Task: estimate the ML-r2SCANh result for Rb₂GeTe₃O₁₂ (R3̄m) (remark: without LO-TO splitting).
Answer: highest zone-center phonon 880 cm⁻¹

Task: estimate the ML-DFT-r2SCAN result for TmAlSeO₆ (P3̄1c) (remark: without LO-TO splitting).
Answer: highest zone-center phonon 787 cm⁻¹

Q: What does ML-DFT-r2SCAN give for MgC₂O₄ (Pmna) (remark: without LO-TO splitting)?
A: The highest zone-center phonon is 1764 cm⁻¹.

Q: What does ML-DFT-r2SCAN give for SrGeP₂ (P4₁2₁2) (remark: without LO-TO splitting)?
A: The highest zone-center phonon is 395 cm⁻¹.